Approximate values from a learned model for real and hypothetical materials (not first-principles results).

K5Ho4Si4O16F (I-4) was studied in ML-DFT-r2SCAN, where its largest harvesting figure equals 0.5 GPa. Within ML-r²SCAN+rVV10 and r²SCAN, HgZnS2 (I-42d) is found to have a largest harvesting figure of 2.0 GPa. Cd5OCr4 (I-4m2) was studied in ML-DFT-r2SCAN, where its largest harvesting figure equals 1.3 GPa. Within ML-DFT-r2SCAN, Ag2ZnGeSe2O2 (Fmm2) is found to have a largest harvesting figure of 1.7 GPa. PtMoSeS3 (P-6m2) was studied in ML-r²SCAN+rVV10 and r²SCAN, where its largest harvesting figure equals 0.1 GPa. Ag4CdSi2O7 (Cc) was studied in ML-DFT-r2SCAN, where its largest harvesting figure equals 6.4 GPa. Within ML-r²SCAN+U and HSE06, VGeTaO6 (P42nm) is found to have a largest harvesting figure of 1.7 GPa. EuTm2Hg3Bi3O12 (Cc) was studied in ML-PBEsol+U, where its largest harvesting figure equals 1.6 GPa. CaHf(AsO4)2 (I-4m2) was studied in ML-DFT-r2SCAN, where its largest harvesting figure equals 2.6 GPa. CsPbIO6 (P6322) was studied in ML-DFT-r2SCAN, where its largest harvesting figure equals 0.0 GPa. Na2ZrF6 (P321) was studied in ML-DFT-r2SCAN, where its largest harvesting figure equals 0.5 GPa. BaPdMoO6 (P312) was studied in ML-DFT-r2SCAN, where its largest harvesting figure equals 1.9 GPa. Sc2SbO4(AsO4) (I-4m2) was studied in ML-DFT-r2SCAN, where its largest harvesting figure equals 1.1 GPa. Within ML-r²SCAN and PBEsol+U, Sc4SnSe8 (F-43m) is found to have a largest harvesting figure of 0.2 GPa. Within ML-DFT-r2SCAN, ZnLaON (Pmc21) is found to have a largest harvesting figure of 9.7 GPa. NaBaIrH6 (F-43m) was studied in ML-DFT-r2SCAN, where its largest harvesting figure equals 6.5 GPa. BaNa4GaNO5 (P1) was studied in ML-DFT-r2SCAN, where its largest harvesting figure equals 2.0 GPa. Within ML-r²SCAN+rVV10 and r²SCAN, HgAl2Te2Se2 (P1) is found to have a largest harvesting figure of 0.8 GPa. Y3MgAlS7 (P63) was studied in ML-DFT-r2SCAN, where its largest harvesting figure equals 1.0 GPa. Ba3Ta6Si4O26 (P-62m) was studied in ML-DFT-r2SCAN, where its largest harvesting figure equals 3.0 GPa. Within ML-DFT-r2SCAN, Li2SnPtN2O2 (Pmc21) is found to have a largest harvesting figure of 5.8 GPa. B2TeS2 (I41md) was studied in ML-DFT-r2SCAN, where its largest harvesting figure equals 0.6 GPa. SrAg2GeSeS3 (P1) was studied in ML-DFT-r2SCAN, where its largest harvesting figure equals 1.1 GPa. Within ML-r²SCAN+U and HSE06, CaRhFeNbO6 (Pc) is found to have a largest harvesting figure of 3.2 GPa. Within ML-DFT-r2SCAN, Y2TlRuIO9 (P4mm) is found to have a largest harvesting figure of 1.5 GPa. YGeAsS (P3m1) was studied in ML-r²SCAN+rVV10 and r²SCAN, where its largest harvesting figure equals 1.0 GPa. BeMnAlTe3 (Cm) was studied in ML-r²SCAN+rVV10 and PBEsol+U, where its largest harvesting figure equals 0.1 GPa. Ag2CdSiTeS3 (Cm) was studied in ML-DFT-r2SCAN, where its largest harvesting figure equals 1.5 GPa. Sc2VO4(PO4) (I-4m2) was studied in ML-DFT-r2SCAN, where its largest harvesting figure equals 1.4 GPa. Sr2Y2O5 (Ima2) was studied in ML-DFT-r2SCAN, where its largest harvesting figure equals 3.7 GPa. PtCrSbO6 (P42nm) was studied in ML-r²SCAN+U and PBEsol+U, where its largest harvesting figure equals 0.0 GPa. AlAs3(PO4)6 (R3) was studied in ML-r²SCAN+U and HSE06, where its largest harvesting figure equals 1.7 GPa.